Surrogate-model predictions

Crystal & Space group & Case & Method & Result \\
\hline
AlN & - & Sn_Al–Vac_N center & ML-predicted HSE & E_b (Sn_Al^0 + Vac_N^0 → (Sn_Al–Vac_N)^0, positive if bound) 3.15 eV \\
zinc-blende Si0.5Ge0.5 & - & P_Si–Pt_Ge center, alloy with ordered site occupancy & ML-estimated HSE & E_b (Fermi level in the middle of the gap, positive if bound) 0.65 eV \\
tetragonal rutile SnO2 & - & Cl_O–Sb_Sn center & estimated HSE & E_b (neutral pair from neutral constituents, positive if bound) -0.61 eV \\
ferroelectric orthorhombic HfO2 & - & Be_Hf–La_Hf center & estimated HSE & E_b (Fermi level at the host's own trapped hole's level, positive if bound) 1.23 eV \\
monoclinic ordered Hf0.5Zr0.5O2 & Pc & Y_Hf–Vac_Zr center, alloy with ordered site occupancy & ML-HSE & E_b (neutral pair from neutral constituents, positive if bound) 0.93 eV \\
CdTe & - & F_Te–Mg_Cd center & estimated HSE & E_b (Fermi level in the middle of the gap, positive if bound) 0.34 eV \\
β-Ga2O3 & - & Ge_Ga–Zn_Ga center & ML-estimated HSE & E_b (neutral pair from neutral constituents, positive if bound) 3.72 eV \\
GaAs & - & boron at the gallium position adjacent to a vanadium interstitial defect & ML-estimated HSE & E_b (Fermi level at the conduction band minimum, positive if bound) 0.26 eV \\